These calculated values have been blurred a little, so none is exact

bulk 2H-WSe2 (space group P63/mmc), interstitial carbon (C_{i}) diffusion, charge state 0 | approximate HSE | migration barrier (within the (0 0 1) plane): 1.89 eV
zircon-type ZrSiO4 (space group I41/amd), interstitial fluorine (F_{i}) diffusion, charge state -1 | approximate r²SCAN | migration barrier (along [0 0 1]): 0.16 eV
β-Ga2O3 (space group C2/m), interstitial palladium (Pd_{i}) diffusion, charge state 0 | approximate r²SCAN | migration barrier (along [0 1 0]): 0.56 eV
HfO2 (space group Pca21), Zr migration by the interstitial mechanism, polar orthorhombic, charge +2, unpaired electrons: 2 | approximate r²SCAN (remark: The search reached its limit of time before it had tried every likely hop, so a lower path is likelier than usual; r2SCAN's barrier changed by +0.51 eV from the smaller supercell to the larger, so it may not be converged in the cell's size; If the spin changes on the way, to 0 unpaired electrons, the barrier in r2SCAN could be as low as 2.00 eV; If the spin changes on the way, to 0 unpaired electrons, the barrier in HSE06 could be as low as 2.05 eV) | migration barrier (within the (0 1 0) plane): 2.48 eV